Ca7Zr(BO3)6 (R-3) by ML-r2SCAN+rVV10 => formation energy per atom -3.18 eV atom⁻¹
FeAu2Pd(1 1 6) slab (I4/mmm) by ML-r2SCAN meta-GGA => work function φ 4.80 eV